Within ML-RPBE, the (211) surface plane of Hg3Tl2S4 (P-43m, cubic) is found to have a DFT-RPBE adsorption energy E_ads of H of 0.47 eV.

P-6m2 NbN(10-10) on Fm-3m KF(100) was studied in ML-r2SCAN+rVV10 with HSE06 band edges (remark: this method failed a lab check), where its φBn equals 5.29 eV.

the interface between CuAu(101) and ZnO(11−20) was studied in ML-r2SCAN+rVV10 with HSE06 band edges, where its φBn equals 0.38 eV.

a Ru3Ir/amorphous Al2O3 stack was studied in ML-r²SCAN (remark: a learned potential made the glass; this method failed a lab check), where its EWF equals 4.59 eV.

Within ML-r2SCAN with HSE06's shift, melt-quenched amorphous Ta15.6Zr6.4Bi6.4Ge3.5O68.2 (remark: a learned potential made the glass; this method failed a lab check) is found to have an estimated optical band gap (Tauc) of 4.44 eV.

Within ML-r2SCAN+rVV10 with HSE06 band edges, Fm-3m Cs2ZrCl6(100) deposited on Pca21 HfO2(100) is found to have an Ev(film) - Ev(substrate) of 0.82 eV.

magnesium dodecahydro-closo-dodecaborate (P-43m, cubic) was studied in ML-r²SCAN, where its average electron effective mass equals 0.87 m₀.

Within ML-r2SCAN+rVV10, the (001) surface plane of Al2ZnTeSe3 (P1, triclinic) is found to have an E_surf of 0.65 J/m2.

Pnma GdAlO3(001) deposited on Pnma SrSnO3(010) was studied in ML-r2SCAN+rVV10 with HSE06 band edges (remark: 4f levels left out), where its Ev(film) - Ev(substrate) equals 0.21 eV.

the P63/mmc Re(0001)/P42/mnm NiF2(100) interface was studied in ML-r2SCAN+rVV10 with HSE06 band edges (remark: this method failed a lab check), where its φBn equals 2.86 eV.

P63mc ZnO(10-10) on P21/c Ca3WO6(10-1) was studied in ML-r2SCAN+rVV10 with HSE06 band edges, where its Ev(film) - Ev(substrate) equals 0.77 eV.

LuZnCsCl6 (C2, monoclinic) was studied in ML-r2SCAN+U+rVV10, where its average electron effective mass equals 0.86 m₀.

In2Al3As3S3 (Pmm2) was studied in ML-r2SCAN+rVV10, where its average electron effective mass equals 0.244 m₀.

Within ML-r2SCAN+rVV10, the (100) surface plane of FeO5As (Pnma, orthorhombic) is found to have an E_surf of 0.57 J/m2.

RhNi3P4 (Pm, monoclinic) was studied in ML-r²SCAN, where its plasma frequency ωp equals 3.57 eV.

Cmce Ba5Sb4(001) on Fm-3m YH2(111) was studied in ML-r2SCAN+rVV10 (remark: this method failed a lab check), where its W_sep equals 0.58 J/m2.

Within ML-r²SCAN, cesium hydrogen selenate (P1, triclinic) is found to have a static dielectric constant ε0 of 5.70.

Within ML-r2SCAN+rVV10, F-43m GaP(110)/Pa-3 PtP2(110) (remark: this method failed a lab check) is found to have a W_sep of 1.90 J/m2.

KH4F5 (I41/a, tetragonal) was studied in ML-r²SCAN, where its E_form equals -1.95 eV atom⁻¹.

SnFrCl3 (Pm-3m, cubic) was studied in ML-r2SCAN and r2SCAN+rVV10, where its high-frequency relative permittivity equals 5.24.

Within an ML model of a dielectric-dependent hybrid + spin-orbit coupling, the LaAl0.75Y0.25O3/AgTaO3 heterojunction, (001) orientation, at the in-plane lattice constant of LaScO3 (remark: this method failed a lab check) is found to have an Ec(second layer) - Ec(first layer) of -2.28 eV.

BiTlRb2Br6 (P21/c, monoclinic) was studied in ML-r2SCAN+rVV10, where its estimated band gap equals 2.36 eV.

Al6PtCa (P4/mmm, tetragonal) was studied in ML-r²SCAN, where its E_form equals -0.53 eV atom⁻¹.

Within ML-PBEsol, a neutral C vacancy in Ti25Mo5C29 (P4/m) (C-rich) is found to have an energy of formation of 0.03 eV.